Properties predicted by machine learning (not calculations).

When Mg2GaPN4 [Pmn21] is calculated with ML-DFT (r2SCAN), the isotope-pure κph at T = 300 K, averaged over directions (BTE, r2SCAN) is 48 W m-1 K-1.